Assume the ML-estimated elastic constant C11 of In1.9Ga0.1O3 is 400 GPa.